Properties predicted by machine learning for real and hypothetical materials:

According to ML-r²SCAN, SrTeWO<sub>5</sub> in P4<sub>3</sub> (remark: without LO-TO splitting) has a highest optical phonon frequency at Γ of 890 cm⁻¹.